Surrogate-model predictions (not calculations)

Q: What does ML-r2SCAN give for a ZrNb₃N₃(111) slab (space group #221)?
A: The workfunction is 4.26 eV.

Task: estimate the ML-r2SCAN result for a ScTi₂PN(010) slab (space group #63).
Answer: workfunction 4.06 eV

Task: estimate the ML-r2SCAN result for a Ta₄In₄CoCu₃(21-30) slab (space group #189).
Answer: workfunction 4.37 eV

Task: estimate the ML-r2SCAN result for a Sr₅Ni₂Bi(102) slab (space group #140).
Answer: workfunction 2.61 eV

Q: What does ML-r2SCAN give for the (10-12) surface of AgPtGa (space group P63/mmc)?
A: The workfunction is 4.68 eV.

Q: What does ML-r2SCAN give for the (001) surface of Rb3Zr7ScS15 (space group P1)?
A: The workfunction is 1.53 eV.

Q: What does ML-r2SCAN+rVV10 give for the (10-11) surface of Pd2CuIn (space group R3)?
A: The workfunction is 4.55 eV.

Task: estimate the ML-r2SCAN+rVV10 result for a ZrCuSiAs(103) slab (space group #129).
Answer: workfunction 4.35 eV

Task: estimate the ML-r2SCAN result for a Mg₃Ir₈Ge₄(211) slab (space group #221).
Answer: workfunction 4.55 eV

Task: estimate the ML-r2SCAN result for the (001) surface of SrPdSn2 (space group Cmcm).
Answer: workfunction 3.88 eV

Q: What does ML-r2SCAN give for a TiGeLa(110) slab (space group #63)?
A: The workfunction is 2.59 eV.

Task: estimate the ML-LDA result for the (20-21) surface of Pd2Ti5Au4 (space group P-3m1).
Answer: workfunction 4.37 eV